Approximate values: calculated results with some random noise added.

The approximate HSE06 functional places the E_bind for p-type limit, EF = Ev (isolated defects minus complex) for the O_N–H_i pair in Si2N2O (disilicon dinitride oxide) (Cmc21, #36) (remark: O_N–H_i(+2) is lower with its parts further apart) at -0.77 eV.
Estimated energy to transfer the dopant from the Al0.25Ga0.75As interior to the interface for B in place of Al or Ga at the interface of Al0.25Ga0.75As on GaAs(001) (0.78×10¹⁴ per cm²) (approximate r2SCAN): 0.01 eV.
The E_bind for (Sc_Hf-Si_Hf)^0 from Sc_Hf^-1 + Si_Hf^+1 (isolated defects minus complex) for the Sc_Hf–Si_Hf pair in baddeleyite-type hafnium oxide, according to approximate HSE06, is 0.90 eV.
For the Ga0.6875In0.3125P/AlP0.875As0.125 interface, strained to AlAs0.625P0.375 (001), the conduction-band edge of AlAs0.125P0.875 above that of In0.3125Ga0.6875P expected from approximate HSE06 + spin-orbit coupling is about -0.73 eV.
